Machine-learning estimates, not calculations

Within estimated r²SCAN+rVV10, ErMg(100) [Pm-3m] on LiC(011) [Immm] (remark: this method failed a lab check: work of separation) is found to have a work of separation of 1.34 J/m².
Within estimated r²SCAN+rVV10, Gd2BiO2(001) [I4/mmm] on BaMoO3(110) [Pm-3m] is found to have a work of separation of 2.17 J/m².
Within estimated r²SCAN+rVV10, Pt(001) in contact with litharge-type SnO(001) (remark: this method failed a lab check: a work of adhesion's change between two substrates) is found to have a work of separation of 2.55 J/m².
Within estimated r²SCAN+rVV10, Au(001) in contact with fluorite-type ThO2(111) (remark: this method failed a lab check: a work of adhesion's change between two substrates) is found to have a work of separation of 0.81 J/m².
PtGe2(110) [Pnnm] on TiPtGe(110) [F-43m] was studied in estimated r²SCAN+rVV10 (remark: this method failed a lab check: work of separation), where its work of separation equals 2.39 J/m².
Within estimated r²SCAN+rVV10, FePt(101) [P4/mmm] on Ag2F(01-11) [P-3m1] is found to have a work of separation of 1.97 J/m².
Within estimated r²SCAN+rVV10, IrO2(110) [P4_2/mnm] on AlSb(110) [F-43m] (remark: this method failed a lab check: work of separation) is found to have a work of separation of 2.19 J/m².
Cu(111) [Fm-3m] on NbRh3(111) [Pm-3m] was studied in estimated r²SCAN+rVV10, where its work of separation equals 3.97 J/m².
Within estimated r²SCAN+rVV10, NiAl(110) [Pm-3m] on Co2AlSi2(0001) [P-3m1] is found to have a work of separation of 2.72 J/m².
Within estimated r²SCAN+rVV10, P63/mmc Er(0001) on Fd-3m ZnRh2O4(110) (remark: this method failed a lab check: work of separation) is found to have a work of separation of 5.84 J/m².
LiPd(10-10) [P-6m2] on Zr(0001) [P6_3/mmc] was studied in estimated r²SCAN+rVV10, where its work of separation equals 3.99 J/m².
Within estimated r²SCAN+rVV10, P42/mnm CrO2(110) on P4/mmm TiAl(001) is found to have a work of separation of 5.37 J/m².